Task: estimate the ML-r2SCAN result for YSi5 (space group P-4m2).
Answer: shear modulus 45 GPa